ML-r²SCAN+rVV10 gives triclinic Si12H7F4I2NSe (space group P-1) a hole mass of 1.78 m_e.